Estimates for ideal, clean interfaces

Task: estimate the estimated r2SCAN+rVV10 result for a cubic Cu3Au (100)/tetragonal HfO2 (100) stack (remark: this method failed a lab check: work of separation).
Answer: work of separation 1.43 J/m²

Task: estimate the estimated r2SCAN+rVV10 result for a cubic Ti2C (111)/α-GaGeTe (0001) stack (remark: this method failed a lab check: work of separation).
Answer: work of separation 2.09 J/m²

Task: estimate the estimated r2SCAN+rVV10 result for Fm-3m Au(111) on I41/a SrAu2O4(110) (remark: this method failed a lab check: work of separation).
Answer: work of separation 1.47 J/m²

Task: estimate the estimated r2SCAN+rVV10 result for Cmcm CaAg(010) on P-3m1 SrZn2P2(10-11) (remark: this method failed a lab check: work of separation).
Answer: work of separation 0.85 J/m²

Task: estimate the estimated r2SCAN+rVV10 result for an AuCu3-type TmIn3 (100)/orthorhombic BaCl2 (100) stack (remark: this method failed a lab check: work of separation).
Answer: work of separation 0.8 J/m²

Task: estimate the estimated r2SCAN+rVV10 result for Fddd TiSi2(001) on Pnma PbBr2(001) (remark: this method failed a lab check: work of separation).
Answer: work of separation 0.96 J/m²

Q: What does estimated r2SCAN+rVV10 give for an ε-Cu15Si4 (100)/cubic HfC (100) stack?
A: The work of separation is 2.46 J/m².

Q: What does estimated r2SCAN+rVV10 give for a trigonal IrGe4 (0001)/4H SiC (0001)A stack (remark: this method failed a lab check: work of separation)?
A: The work of separation is 4.21 J/m².

Task: estimate the estimated r2SCAN+rVV10 result for Fm-3m Al(111) on P63/m Si3N4(10-10) (remark: this method failed a lab check: work of separation).
Answer: work of separation 2.25 J/m²

Task: estimate the estimated r2SCAN+rVV10 result for P63/mmc Ti3SiC2(10-12) on I-42d AgGaSe2(101) (remark: this method failed a lab check: work of separation).
Answer: work of separation 1.55 J/m²

Task: estimate the estimated r2SCAN+rVV10 result for a hexagonal Pt2Ge (10-10)/orthorhombic Sr2SnS4 (100) stack (remark: this method failed a lab check: work of separation).
Answer: work of separation 0.82 J/m²

Q: What does estimated r2SCAN+rVV10 give for Pd (111) on Ni2B (101) (remark: this method has passed no lab check, and failed one on pairs that react)?
A: The work of separation is 4.15 J/m².

Task: estimate the estimated r2SCAN+rVV10 result for a rhombohedral Ni3C (11-23)/cubic Nb3Ge (100) stack.
Answer: work of separation 4.46 J/m²

Q: What does estimated r2SCAN+rVV10 give for P-3m1 Mg3Sb2(0001) on P63/mmc MoS2(0001)?
A: The work of separation is 0.39 J/m².

Task: estimate the estimated r2SCAN+rVV10 result for CoAl (110) on Mo-ended MoB2 (0001) (remark: this method has passed no lab check, and failed one on pairs that react).
Answer: work of separation 4.57 J/m²

Q: What does estimated r2SCAN+rVV10 give for a rhombohedral BaSnF6 (11-20)/orthorhombic Cd2GeAs4 (100) stack?
A: The work of separation is 0.34 J/m².

Q: What does estimated r2SCAN+rVV10 give for a rutile RuO2 (100)/2H-AgAlO2 (11-20) stack (remark: this method failed a lab check: work of separation)?
A: The work of separation is 0.86 J/m².

Task: estimate the estimated r2SCAN+rVV10 result for Pm-3m CsPbBr3(100) on F-43m GaSb(100).
Answer: work of separation 0.64 J/m²

Q: What does estimated r2SCAN+rVV10 give for P4/mmm K2PtCl4(001) on Pnna GeAsSe(001)?
A: The work of separation is 0.16 J/m².

Q: What does estimated r2SCAN+rVV10 give for I41md TaP(001) on Pmmn Cu3Sn(001)?
A: The work of separation is 3.39 J/m².

Q: What does estimated r2SCAN+rVV10 give for Zn(0001) on PbF2(111) (fluorite structure) (remark: this method failed a lab check: a work of adhesion's change between two substrates)?
A: The work of separation is 0.42 J/m².

Q: What does estimated r2SCAN+rVV10 give for a tetragonal NbPd3 (001)/tetragonal Ba3In2O6 (001) stack (remark: this method failed a lab check: work of separation)?
A: The work of separation is 2.14 J/m².

Task: estimate the estimated r2SCAN+rVV10 result for a cubic RbGeI3 (100)/perovskite KMgH3 (110) stack.
Answer: work of separation 0.56 J/m²

Task: estimate the estimated r2SCAN+rVV10 result for an orthorhombic PtGe (001)/cubic GaP (100) stack (remark: this method failed a lab check: work of separation).
Answer: work of separation 1.5 J/m²

Q: What does estimated r2SCAN+rVV10 give for a tetragonal Cu2ZnGeS4 (110)/orthorhombic Y3TaO7 (100) stack?
A: The work of separation is 0.82 J/m².

Task: estimate the estimated r2SCAN+rVV10 result for a β′-TaRu (111)/hexagonal MoS2 (0001) stack (remark: this method failed a lab check: work of separation).
Answer: work of separation 1.49 J/m²

Task: estimate the estimated r2SCAN+rVV10 result for a monoclinic LaTaO4 (001)/tetragonal BiOF (001) stack.
Answer: work of separation 0.8 J/m²

Task: estimate the estimated r2SCAN+rVV10 result for Fd-3m Ge(110) on Fm-3m NaCl(110).
Answer: work of separation 0.55 J/m²

Task: estimate the estimated r2SCAN+rVV10 result for an α-Mg3Sb2 (0001)/γ-AgI (111)B stack.
Answer: work of separation 0.65 J/m²

Q: What does estimated r2SCAN+rVV10 give for a hcp Er (10-10)/cubic DyH2 (110) stack?
A: The work of separation is 1.78 J/m².

Q: What does estimated r2SCAN+rVV10 give for I4/mmm VNi3(001) on Pm-3n V3Ge(100)?
A: The work of separation is 5.04 J/m².

Task: estimate the estimated r2SCAN+rVV10 result for a fluorite-type NiSi2 (110)/cubic Ir (100) stack.
Answer: work of separation 4.74 J/m²